Machine-learning estimates, not calculations

ML-predicted r2SCAN+rVV10 gives P6222 TaGe2(10-10) on P21/c La2SiO5(100) (remark: this method failed a lab check: work of separation) a W_sep of 1.4 J m-2. ML-predicted r2SCAN+rVV10 predicts that Fd-3m NdMg2(111) on P63mc GaN(0001)A (remark: this method failed a lab check: work of separation) has a W_sep of 3.72 J m-2. ML-predicted r2SCAN+rVV10 gives the Pd(111) [Fm-3m]/CaCd2Sb2(10-11) [P-3m1] interface (remark: this method failed a lab check: work of separation) a W_sep of 2.32 J m-2. ML-predicted r2SCAN+rVV10 gives the YCu5(0001) [P6/mmm]/Na2Se(111) [Fm-3m] interface (remark: this method failed a lab check: work of separation) a W_sep of 1.09 J m-2. ML-predicted r2SCAN+rVV10 predicts that the CoGa(111) [Pm-3m]/NbSe3(10-1) [P2_1/m] interface has a W_sep of 1.57 J m-2. ML-predicted r2SCAN+rVV10 predicts that the RuAl2(101) [Fddd]/RbTbSe2(11-20) [R-3m] interface has a W_sep of 1.04 J m-2. ML-predicted r2SCAN+rVV10 predicts that the TaRu(101) [P4/mmm]/Ba2ZnN2(001) [I4/mmm] interface (remark: this method failed a lab check: work of separation) has a W_sep of 2.33 J m-2. ML-predicted r2SCAN+rVV10 gives the PtTe2(0001) [P-3m1]/NbP(001) [I4_1md] interface a W_sep of 2.29 J m-2. ML-predicted r2SCAN+rVV10 gives the TeO3(0001) [R-3c]/GaPO4(0001) [P3_121] interface a W_sep of 2.35 J m-2. ML-predicted r2SCAN+rVV10 gives I4/mcm Zr2Ni(101) on Cmcm Pd3Te2(021) a W_sep of 3.55 J m-2. ML-predicted r2SCAN+rVV10 predicts that the Al(100) [Fm-3m]/TiS3(001) [P2_1/m] interface (remark: this method failed a lab check: work of separation) has a W_sep of 0.76 J m-2. ML-predicted r2SCAN+rVV10 gives Cmcm LaRh(010) on Fd-3m YPt2(110) a W_sep of 2.67 J m-2.